Estimates, from a fitted model

Columns: ML-estimated fundamental band gap [electron volts]; ML-estimated bulk modulus [GPa]; ML-estimated static relative permittivity; ML-estimated heat conductivity [W/m·K]; ML-estimated formation enthalpy [eV/atom]
La3FeO6: 3.12, 120, 18.8, 3.03, -3.27
K0.39Na0.61AsSe2: 1.92, 18, 13.3, 0.90, -0.62
MnRe0.4Ru0.6O4: 0.86, 180, 20.1, 4.68, -1.65
Na3PNi2O6: 3.79, 80, 7.6, 2.63, -2.05
CeKS4: 2.06, 35, 9.9, 1.61, -1.54
KEuSiSe3.85S0.15: 1.46, 26, 10.2, 0.96, -1.35
H0.6Cs0.4Tl0.9Cl3: 2.85, 13, 9.4, 0.442, -1.10
Cs2TeO3: 4.09, 20, 7.4, 0.89, -1.66